Estimates from a network trained on simulations for materials that may not exist (not calculations)

[ML-r²SCAN with HSE06 band edges] PtSi3P4 (space group I-42m), Pt vacancy, in the growth that favours it most (remark: further charges may be stable): E_form (E_F at midgap) = 2.03 eV
[ML-r²SCAN+rVV10] film of GaP(110) [F4̄3m] on In₂Ge₂O₇(110) [C2/m] (remark: this method failed a lab check): separation work = 1.17 J/m^2
[ML-BEEF-vdW, on RPBE's structures] Al₂Ir₃ (space group #15), (201̄) surface: S adsorption energy (BEEF-vdW) = -1.75 eV
[ML-r2SCAN] Y₂PdIn (space group #123): plasma energy ħω_p = 4.39 eV
[ML-r2SCAN] ZrFe₄W (space group #8): plasma energy ħω_p = 2.74 eV
[ML-HSE06] C₂₈H₂₆Cu₂N₆S₄ (space group #2): predicted energy gap = 2.75 eV
[ML-r²SCAN with HSE06 band edges] Zn₂Sn₂AsP₃ (space group #5), Cr incorporated on the Sn sublattice, in the growth environment that most promotes this defect (remark: further charges may be stable): E_form (E_F at midgap) = 1.45 eV
[ML-r2SCAN] Tm5Sc3 (space group P63/mcm): room-temperature resistivity = 140 μΩ·cm